A machine-learned model estimated all of the following values to approximate the stated functional; they are not calculations or measurements. Some random noise has been added.

[surrogate HSE06] The binding energy (separated minus paired, all defects neutral) for the 1NN complex of Ca substituting for Mo with S on the Se sublattice in monolayer MoSe2 is 0.3 eV.
In the case of In on Si(110) with substitutional Al at the interface (remark: an idealized interface), the interface segregation energy (referenced to the dopant inside the semiconductor, negative if the best interface site attracts it) from surrogate r2SCAN is -0.6 eV.
We consider an overlayer of Sr(001) on Ti-ended Mn5Si3-type Ti5Si3(0001) with 5.6 atoms/nm² of Si at the buried interface (remark: not checked against measurements), for which the surrogate r2SCAN relaxed interfacial work of separation is 1.7 J/m².
For the separation energy per unit area (after relaxation, impurity kept on the side that minimizes the energy) for TiN(001) on V2C(110) (ζ-Fe2N structure) with S at a dose of 6.4e14 cm^-2 where the two meet (remark: this method has passed no lab check, and failed one on pairs that react), the surrogate r2SCAN+rVV10 value is 1.0 J/m2.
Method: surrogate HSE06; property: trapping energy (energy released when the neutral cluster binds one more neutral interstitial); structure: an interstitial W atom trapped by the Bi2V complex in Si; value: 1.86 eV.
The surrogate HSE06 number for the pair binding strength (energy by which the neutral pair lies below its separate neutral constituents) of Sc occupying one Si site adjacent to an extra Na atom between lattice sites in SiGe, ordered as zinc blende (the real alloy is random) is 1.38 eV.
Evaluating the neutral complex binding energy for Cl at an interstitial site next to substitutional Se on the Te site in ZnTe (F-43m) with surrogate HSE06 gives 0.2 eV.
Going by surrogate HSE06, the pair stabilization energy (energy saved by combining two neutral defects into a neutral complex) for the nearest-neighbour pair of an extra Ag atom between lattice sites and N occupying one O site in Y2O3 (Ia-3) should be about 4.33 eV.
